compound & symmetry & theory & C_abs/V of a small sphere in water (700–1350 nm) [μm²/μm³] \\
\hline
strontium zirconium arsenide SrZr2As3 & P-3m1 & ML-r²SCAN & 8.2 \\
Pt3Cu2Mg & P-3m1 & ML-r²SCAN & 4.7 \\